| Compound | Symmetry | System | Functional | Remark | Result |
|---|---|---|---|---|---|
| orthorhombic AuSn4(001)/SrAu2P4(011) [Fddd] interface | - | - | ML-r2SCAN+rVV10 with HSE06 band edges | this method failed a lab check | electron barrier 0.52 eV |
| monolayer BiOBr on Pt(100) | - | - | ML-r2SCAN+rVV10 | - | unrelaxed work of separation 0.69 J/m² |
| I-42d SiO2(100) on P3121 Te(10-10) | - | - | ML-r2SCAN+rVV10 | this method failed a lab check | work of separation 0.94 J/m² |
| Ge8P21Te17S54 glass (at.%) | - | - | ML-r2SCAN with HSE06's shift | a learned potential made the glass; this method failed a lab check | estimated Tauc gap 1.48 eV |
| Si0.62Sc0.38O0.905N0.603 glass | - | - | ML-r2SCAN | a learned potential made the glass | formation energy -2.39 eV/atom |
| Er3CuSnS7 | P6_3 | Er-site Mg (MgEr) | ML-HSE06 | further charges may be stable; 4f levels left out | transition level above valence band (0/-1) 0.51 eV |
| (ZrO2)0.693(Ta2O5)0.163(La2O3)0.144 glass | - | - | ML-r2SCAN+rVV10 | a learned potential made the glass | formation energy -3.56 eV/atom |
| IrV2O7 | R-3 | - | ML-r2SCAN+U | without LO-TO splitting | top optical phonon 957 cm-1 |
| Pb2AlTaO6 | Fm-3m | neutral Pb-site vacancy (VPb), in the lead-rich limit | ML-r2SCAN | - | defect formation energy 4.52 eV |
| junction between AgNbO3 and LaSc0.75Al0.25O3 on SrHfO3(001) | - | - | an ML model of a dielectric-dependent hybrid with spin–orbit coupling | this method failed a lab check | electron barrier from the first layer into the second 3.14 eV |
| CsCl | Fm-3m | - | ML-r2SCAN | without LO-TO splitting | top optical phonon 124 cm-1 |
| Ba2SrYb2EuCo2O10 | P-1 | - | ML-r2SCAN+U | without LO-TO splitting | top optical phonon 649 cm-1 |
| SmAgUO5 | C2/m | - | ML-r2SCAN | without LO-TO splitting | top optical phonon 739 cm-1 |
| Zr2WC2 | C2/m | - | ML-r2SCAN | - | estimated band gap 0.00 eV |
| HfNb2O5 | P2_1/c | - | ML-r2SCAN | - | energy of formation -3.01 eV/atom |
| Hf0.63Si0.31Zr0.06O0.225N1.183 glass | - | - | ML-r2SCAN+rVV10 | a learned potential made the glass | Young's modulus 177 GPa |
| ZnSnSi2O6 | C2/c | - | ML-r2SCAN | - | mean electron mass 1.35 m_e |
| CsSc3Te4 | P-3m1 | - | ML-r2SCAN | - | energy of formation -1.40 eV/atom |
| FeTaO4 | I41md | (100) surface | ML-r2SCAN | - | ionization energy 7.28 eV |
| In14Ga7P9S24 (101) | P2/m | - | ML-r2SCAN+rVV10 | - | ionization energy 5.31 eV |
| Pm-3m TlCl(100) on C2/c Ta2O5(100) | - | - | ML-r2SCAN+rVV10 with HSE06 band edges | - | valence offset (film less substrate) 3.11 eV |
| Zr5Pt5Cu2Au8 | P2/c | (010) surface | ML-RPBE | - | adsorption energy of OH by RPBE -0.63 eV |
| BiOCl | P4/nmm | Bi-site Pb (PbBi), optimal growth conditions for forming the defect | ML-r2SCAN+rVV10 with HSE06 band edges | further charges may be stable | formation energy with Fermi level in mid gap 0.32 eV |
| C10H9N3O2S | P-1 | O-site F (FO) | ML-r2SCAN with HSE06 band edges | further charges may be stable | transition level above valence band (0/-1) 2.73 eV |